Rough figures, taken from calculations and perturbed at random.

Checked the approximate HSE06 + spin-orbit coupling valence band offset ΔEv (positive if lower in In0.6875Al0.3125As) for Al0.3125Ga0.6875As0.5625Sb0.4375/In0.6875Al0.3125As on GaAs0.375Sb0.625(001) and got about 0.44 eV.
The predicted valence band offset ΔEv (positive if lower in InAs0.75P0.25) for the InxAl1−xAs (x = 0.875)/InAs1−xPx (x = 0.25) heterojunction, pseudomorphic on GaSb(001), using approximate HSE06 + spin-orbit coupling, is 0.06 eV.
For the valence band offset ΔEv (positive if lower in YLuO3) of the KTaxNb1−xO3 (x = 0.25)/YLuO3 heterojunction, pseudomorphic on PrScO3(001), approximate dielectric-dependent hybrid + spin-orbit coupling yields about 0.09 eV.
As for β-Al0.25Ga1.75O3/β-Al1.5Ga0.5O3 on β-AlGaO3(−201) (remark: this method failed a lab check: barrier for holes), the valence band offset ΔEv (positive if lower in β-Al1.5Ga0.5O3) with approximate dielectric-dependent hybrid + spin-orbit coupling comes out at 0.24 eV.
Approximate HSE06 + spin-orbit coupling valence band offset ΔEv (positive if lower in Hg0.5625Mg0.4375Te) for the CdTe/HgxMg1−xTe (x = 0.5625) heterojunction, pseudomorphic on CdTe(001): about 0.12 eV.
What does approximate HSE06 + spin-orbit coupling give for the valence band offset ΔEv (positive if lower in InAs0.125P0.875) of the AlxGa1−xAs (x = 0.25)/InAs1−xPx (x = 0.875) heterojunction, pseudomorphic on In0.3125Ga0.6875As(001)? 0.43 eV.
Property: valence band offset ΔEv (positive if lower in NaTaO3); system: the KxNa1−xNbO3 (x = 0.5)/NaTaO3 heterojunction, pseudomorphic on SrTiO3(001); approximate dielectric-dependent hybrid + spin-orbit coupling value: about 0.3 eV.
The valence band offset ΔEv (positive if lower in In0.125Al0.4375Ga0.4375Sb) obtained with approximate HSE06 + spin-orbit coupling for the In0.25Al0.25Ga0.5As0.25Sb0.75/In0.125Al0.4375Ga0.4375Sb heterojunction, pseudomorphic on InAs(001) is 0.08 eV.
For the InxAl1−xAs (x = 0.75)/InP heterojunction, pseudomorphic on InP(001), we find the approximate HSE06 + spin-orbit coupling valence band offset ΔEv (positive if lower in InP) to be 0.49 eV.
Density functional theory with approximate dielectric-dependent hybrid + spin-orbit coupling puts the valence band offset ΔEv (positive if lower in AgTaO3) for the KNbO3/AgTaO3 heterojunction, pseudomorphic on AgTaO3(001) at -0.5 eV.
For the In0.25Ga0.75As0.6875P0.3125/Al0.25Ga0.75As0.5P0.5 heterojunction, pseudomorphic on GaAs(001), the approximate HSE06 + spin-orbit coupling valence band offset ΔEv (positive if lower in Al0.25Ga0.75As0.5P0.5) is 0.32 eV.
This section concerns the Al0.75Ga0.25As0.0625Sb0.9375/In0.3125Ga0.6875As0.5625Sb0.4375 heterojunction, pseudomorphic on In0.125Ga0.875Sb(001), whose valence band offset ΔEv (positive if lower in In0.3125Ga0.6875As0.5625Sb0.4375) in approximate HSE06 + spin-orbit coupling is about -0.37 eV.
The short answer is that the approximate HSE06 + spin-orbit coupling valence band offset ΔEv (positive if lower in In0.125Ga0.875As0.25Sb0.75) for the AlSb/In0.125Ga0.875As0.25Sb0.75 heterojunction, pseudomorphic on InAs(001) is -0.49 eV.
For reference, the approximate dielectric-dependent hybrid + spin-orbit coupling valence band offset ΔEv (positive if lower in Sr0.5Ca0.5SnO3) for the KTaxSb1−xO3 (x = 0.75)/SrxCa1−xSnO3 (x = 0.5) heterojunction, pseudomorphic on SrTiO3(001) is -0.2 eV.
For the Al0.8125Ga0.1875As0.9375P0.0625/InxGa1−xAs (x = 0.75) heterojunction, pseudomorphic on In0.3125Al0.6875As(110), we find the approximate HSE06 + spin-orbit coupling valence band offset ΔEv (positive if lower in In0.75Ga0.25As) to be about -0.4 eV.
For reference, the approximate dielectric-dependent hybrid + spin-orbit coupling valence band offset ΔEv (positive if lower in β-Al1.5Ga0.5O3) for the β-Ga2O3/β-(AlxGa1−x)2O3 (x = 0.75) heterojunction, pseudomorphic on β-Al1.25In0.25Ga0.5O3(−201) (remark: this method failed a lab check: barrier for holes) is about 0.3 eV.
For the Ca0.5Pb0.5Zr0.25Ge0.75O3/LaAlxY1−xO3 (x = 0.75) heterojunction, pseudomorphic on LaAl0.75Y0.25O3(001), the valence band offset ΔEv (positive if lower in LaAl0.75Y0.25O3) expected from approximate dielectric-dependent hybrid + spin-orbit coupling is about 1.11 eV.
